tetragonal MgOSe (I4₁/acd), temperature: 300 by ML-r2SCAN -> mean lattice thermal conductivity with one isotope of each element at 300 K by the Boltzmann equation in r2SCAN 6 W/(m K)
Dy on CdS(000-1) by ML-r2SCAN -> interface energy -4.4 J/m²